Machine-learning estimates, not calculations

Calculations on the silver–nitrogen complex (Ag_{Hf}–N_{i}) in m-HfO2 with ML-estimated HSE06 yield an E_bind for Ag_{Hf}× + N_{i}••• → (Ag_{Hf}–N_{i})••• (isolated defects minus complex) of 1.41 eV.

With ML-predicted HSE06, we obtain for Cd on Ga's site next to Hf on Ga's site in wurtzite GaN (space group P63mc) an E_bind for E_F at the CBM (isolated defects minus complex) of 0.56 eV.

Calculations on the selenium–chlorine complex (Se_{O}–Cl_{i}) in monoclinic ZrO2 (space group P21/c) with estimated HSE06 yield an E_bind for Se_{O}× + Cl_{i}′ → (Se_{O}–Cl_{i})′ (isolated defects minus complex) of 0.45 eV.

Calculations on the gallium–vacancy complex (Ga_{Si}–V_{Si}) in beta-Si3N4 (space group P63/m) with ML-HSE06 yield an E_bind for Ga_{Si}′ + V_{Si}′ → (Ga_{Si}–V_{Si})′′ (isolated defects minus complex) of -0.22 eV.

With estimated HSE06, we obtain for the boron–ruthenium complex (B_{Ge}–Ru_{Ge}) in Ge an E_bind for B_{Ge}′ + Ru_{Ge}• → (B_{Ge}–Ru_{Ge})× (isolated defects minus complex) of 0.26 eV.

Calculations on the gallium–oxygen complex (Ga_{Si}–O_{Si}) in 4H-SiC with estimated HSE06 yield an E_bind for E_F at midgap (isolated defects minus complex) of 0.42 eV.

Calculations on the gallium–tantalum complex (Ga_{Al}–Ta_{Al}) in θ-Al2O3 (space group C2/m) with ML-HSE06 yield an E_bind for neutral defects (isolated defects minus complex) of 0.15 eV.

With estimated HSE06, we obtain for the beryllium–iron complex (Be_{Ga}–Fe_{i}) in CuAu-I ordered In0.5Ga0.5As (chemically ordered alloy) an E_bind for Be_{Ga}′ + Fe_{i}• → (Be_{Ga}–Fe_{i})× (isolated defects minus complex) of 0.54 eV.